Machine-learned estimates follow: all values approximate what the named method would give, and none is a calculation or measurement. Some random noise has been added.

As for a complex of one Ru atom in an interstitial position and Sn occupying one Si site at nearest-neighbour separation in Si (Fd-3m), the neutral complex binding energy with estimated HSE06 comes out at -0.1 eV.
For the Hf-on-B substitution adjacent to interstitial Ta in cubic BN, the pair binding energy (energy of the isolated neutral defects minus that of the neutral pair) expected from estimated HSE06 is about 0.2 eV.
The estimated HSE06 value of the binding energy (neutral pair relative to its separate neutral parts, positive if bound) for the nearest-neighbour configuration of an extra O atom between lattice sites and a single Ni atom replacing Zr in ZrSiO4 is 0.8 eV.
Within the estimated HSE06 approximation, the overall binding energy for a vacancy with three Ga and one Be on neighbouring lattice sites in Si (remark: all defects neutral) takes the value 5.2 eV.
For a system consisting of silicon with an interstitial Al atom sitting right next to Au at a site normally held by Si, the estimated HSE06 neutral complex binding energy is 2.0 eV.
In this work, the neutral binding energy (referenced to the two isolated neutral defects, positive if pairing is favoured) for the first-neighbour pair formed by Sb occupying one Zn site and a single Mn interstitial in ZnTe at the estimated HSE06 level is 1.61 eV.
For HfO2 (P21/c) with the Mo_Hf substitutional defect sitting right next to substitutional C on the O site, the pair dissociation energy (energy needed to split the neutral pair into isolated neutral defects) at the estimated HSE06 level of theory is about 2.8 eV.
If you need the binding energy (energy released when two neutral defects form a neutral pair) for a single N adatom and a single Fe adatom on neighbouring sites in monolayer MoS2, estimated HSE06 gives 2.8 eV.
Density functional theory with estimated r2SCAN puts the interfacial work of separation (both surfaces relaxed, impurity retained by the one that binds it more strongly) for the Pb(001)-on-anti-rutile-type Ti2N(111) interface carrying 10.4 atoms/nm² of F (remark: not checked against measurements) at 0.30 J/m2.
For a system consisting of the O vacancy and C occupying one Ce site side by side in CeO2, the estimated HSE06 pair stabilization energy (energy saved by combining two neutral defects into a neutral complex) is 0.4 eV.
Turning to the C interstitial sitting between the NbB film and the Si(001) surface (remark: an idealized interface), the estimated r2SCAN interface segregation energy amounts to -2.5 eV.
Density functional theory with estimated HSE06 puts the neutral complex binding energy for interstitial Ta adjacent to one C atom in an interstitial position in Ge (Fd-3m) at 2.3 eV.
